| formula | symmetry | system | theory | remark | result |
|---|---|---|---|---|---|
| monoclinic Li₄CoSiO₆ | C2 | - | ML-r²SCAN+U | - | distance to the next conduction band of its spin 0.28 eV |
| CuAu (101)/ThO₂ (111) stack | - | - | ML-r²SCAN+rVV10 | this method failed a lab check | work of adhesion (at most twice the metal's surface energy) 0.87 J/m² |
| tetragonal CaAu₂O₄ | I4₁/a | point defect C(O) | ML-HSE | further charges may be stable | transition level below conduction band (0/-1) 0.80 eV |
| trigonal Sc₉N₂Ni₃ | P3̄m1 | - | ML-r²SCAN | - | net magnetic moment 0.060 μB/atom |
| trigonal Cs₂NiC₂ | P3̄m1 | - | ML-r²SCAN | - | vibrational free energy (50 K) 54.4 meV/atom |
| F-43m InAs(110) on I4/mcm SrS2(001) | - | - | ML-r²SCAN+rVV10 | - | interface dipole -0.82 eV |
| NaMgInCl6 | P-31c | - | ML-r²SCAN+rVV10 shifted to the HSE06 gap | - | Abbe number 40.0 |
| cubic YRu₂Zn₂₀ | Fd3̄m | - | ML-r²SCAN | - | interband ε2 (1.25 eV) 36.9 |